compound & symmetry & functional & hole mass [m_e] \\
\hline
Ca$_3$PN$_3$ & #123 & ML-r2SCAN & 0.77 \\
C5H3BrN2S & P21/c & ML-r2SCAN & 5.0 \\
Pb$_2$C$_2$SeSN$_2$Cl$_2$ & #1 & ML-r2SCAN & 1.41 \\
AcAgTeSe & R-3m & ML-r2SCAN+rVV10 & 1.16 \\